Surrogate-model predictions

At the ML-r²SCAN+rVV10 level, the Fm-3m K2Se(111)/F-43m AgI(100) interface shows a work of separation of 0.48 J m⁻².